Surrogate-model predictions

estimated r2SCAN+rVV10 run on AuSn (101̄1) deposited on Co₂MnSn (110) finished: work of interfacial separation = 2.13 J/m²